Surrogate-model predictions

body-centered cubic W(100)/hexagonal YSi2(10-10) stack
functional: estimated r²SCAN+rVV10
interface separation energy: 4.66 J m⁻²